Machine-learning estimates for known or invented materials (not calculations)

Calculations on La3InO6 [Cmc21] with ML-r²SCAN yield a hole Fröhlich coupling constant of 5.1.